Estimates from a network trained on simulations for known or invented materials (not first-principles results)

With ML-r2SCAN, we obtain for H in Pt at 600 K a GB segregation free energy of -0.14 eV.
Calculations on Sn dissolved in Al at 550 K with ML-r2SCAN yield a GB segregation free energy of -0.67 eV.
Calculations on Mn in Cu at 500 K with ML-r2SCAN yield a GB segregation free energy of -0.24 eV.
Calculations on K dissolved in W at 500 K with ML-r2SCAN yield a GB segregation free energy of -2.73 eV.
With ML-r2SCAN, we obtain for O in Ir at 650 K a GB segregation free energy of -1.39 eV.
With ML-r2SCAN, we obtain for Al dissolved in Au at 900 K a GB segregation free energy of -0.28 eV.
Calculations on Ti dissolved in Ni at 550 K with ML-r2SCAN yield a GB segregation free energy of -0.41 eV.
Calculations on Br dissolved in Cu at 800 K with ML-r2SCAN yield a GB segregation free energy of -1.10 eV.
Calculations on Ir dissolved in Ni at 650 K with ML-r2SCAN yield a GB segregation free energy of -0.21 eV.
Calculations on Ti dissolved in Rh at 550 K with ML-r2SCAN yield a GB segregation free energy of -0.16 eV.
With ML-r2SCAN, we obtain for F dissolved in Al at 550 K a GB segregation free energy of -0.76 eV.
With ML-r2SCAN, we obtain for In in Mo at 650 K a GB segregation free energy of -0.92 eV.
With ML-r2SCAN, we obtain for Rh dissolved in Ru at 400 K a GB segregation free energy of -0.20 eV.
Calculations on Mg dissolved in Al at 550 K with ML-r2SCAN yield a GB segregation free energy of -0.32 eV.
Calculations on Zr in Ag at 900 K with ML-r2SCAN yield a GB segregation free energy of -0.12 eV.
With ML-r2SCAN, we obtain for Tl dissolved in Ag at 600 K a GB segregation free energy of -0.24 eV.